At the ML-r2SCAN level, neutral Va_Ga in orthorhombic Hf2Al2Ga2As5Ir5 (#25) (under gallium-rich conditions) shows an E_f of 2.4 eV.